Crystal  Space group  Case  Method  Remark  Result
RbY(SeO3)2  Pna21  (100) face  ML-DFT (r2SCAN)  -  surface energy 0.38 J/m2
ZrS2(0001)/GaP(111)A heterointerface, fit 3  -  -  ML-r2SCAN+rVV10 with HSE06 band edges  -  valence offset (film less substrate) -0.84 eV
amorphous Y90Si10 oxide  -  -  ML-r2SCAN+rVV10  a learned potential made the glass  formation energy -3.76 eV/atom
Ti3Sb/Si(110) stack, with Te segregation  -  -  ML-r2SCAN with HSE06 band edges  this method failed a lab check  electron barrier 0.19 eV
ScTiAsP  P4/nmm  -  ML-r2SCAN+rVV10  -  shear modulus 72 GPa
GaGeO2N  Cc  -  ML-DFT (r2SCAN)  -  shear modulus 67 GPa
LiH(100)/Cu2ZnSnS4(100) heterointerface  -  -  ML-r2SCAN+rVV10 with HSE06 band edges  -  valence offset (film less substrate) 0.88 eV
PdY on amorphous ZrO2  -  -  ML-DFT (r2SCAN)  a learned potential made the glass; this method failed a lab check  effective work function 3.59 eV
crystalline CuLu/a-ZrO2  -  -  ML-DFT (r2SCAN)  a learned potential made the glass  unrelaxed work of separation 4.35 J/m²
CuZn(110) on a BiOCl(001) (matlockite structure) substrate  -  -  ML-r2SCAN+rVV10 with HSE06 band edges  -  electron barrier 0.16 eV
CsTe3O6Br  R-3  -  ML-DFT (r2SCAN)  -  shear modulus 14.6 GPa
Ca(100) deposited on CaO(100)  -  -  ML-r2SCAN+rVV10 with HSE06 band edges  this method failed a lab check  electron barrier 0.93 eV